Throughout this document, values are a machine-learned model's estimates of what the named functional would produce, not calculations or measurements. Some random noise has been added.

Next is an interstitial Co atom placed at the amorphous Sc0.9Hf0.1O1.55-on-Si(001) interface (remark: an idealized interface; a learned potential made the glass), where estimated r2SCAN puts the interfacial segregation energy at 0.1 eV.
Estimated r2SCAN segregation energy (dopant energy at the best interface site minus that inside the semiconductor) for the Ni_i defect at the Si(001) face beneath a layer of RhIn (remark: an idealized interface): -1.4 eV.
According to estimated r2SCAN, the interfacial segregation energy for a single Ag interstitial where YPd3 (relaxed from COD 1522384) meets Ge(001) (remark: an idealized interface) equals -1.4 eV.
In the estimated r2SCAN description of an interface between VSi2 and SiGe(001) containing one Nb atom in an interstitial position (remark: an idealized interface), the best-site segregation energy (interface minus semiconductor interior) is -3.3 eV.
Estimated r2SCAN predicts the solute segregation energy (energy with the dopant at its preferred interface site less that with it in the semiconductor) for the Hf interstitial at the boundary between Ge(001) and a film of YSb (remark: an idealized interface) to be -2.1 eV.
The estimated r2SCAN functional places the dopant segregation energy for a single Cl interstitial at the buried interface of amorphous Ho2Si2O7-covered Si(001) (remark: an idealized interface; a learned potential made the glass) at -3.1 eV.
Note on a single Ga atom replacing Si at the interface of YSb on Si(111) (remark: an idealized interface): best-site segregation energy (interface minus semiconductor interior) with estimated r2SCAN is -0.9 eV.
In the case of a single Ni interstitial at the interface of Zr2Si (relaxed from COD 2310931) on SiGe(110) (remark: an idealized interface), the segregation energy (minimum dopant energy over interface sites minus its energy within the semiconductor) from estimated r2SCAN is about -1.5 eV.
With exchange and correlation described by estimated r2SCAN, the segregation energy (negative when the best interface site is more stable than a site inside the semiconductor) for the Se_Ge substitutional defect at the interface that Ge(001) forms with Au (fcc) (remark: an idealized interface) is -1.83 eV.
Note that the estimated r2SCAN segregation energy (best interface site versus semiconductor bulk, negative values favour pile-up) for interstitial Na at the interface that SiGe(001) forms with ScPt (relaxed from COD 1523662) (remark: an idealized interface) is -0.9 eV.
In the estimated r2SCAN description of a single Li interstitial at an interface site in the Mg/Si(110) stack (remark: an idealized interface), the energy of segregation (dopant at the optimal interface site minus dopant in the semiconductor) is about -0.6 eV.
